| Formula | Symmetry | System | Functional | Ionization energy [eV] |
|---|---|---|---|---|
| cubic perovskite rubidium germanium triiodide | - | (211)-oriented surface | ML-r2SCAN+rVV10 | 5.09 |
| BaZrS3 (barium zirconium trisulfide) | Pnma, No. 62 | (101)-oriented surface | ML-r2SCAN+rVV10 | 5.51 |